{"formula": "InCsI4", "sg": "No. 14", "xc": "ML-r²SCAN with spin–orbit coupling", "band gap Eg including spin-orbit coupling (r2SCAN) [eV]": 2.50}